Surrogate-model predictions

crystal	theory	remark	work of separation [J/m²]
marcasite-type CuSe₂(001) grown on trigonal ZrS₂(0001)	ML-estimated r2SCAN+rVV10	this method failed a lab check: work of separation	0.3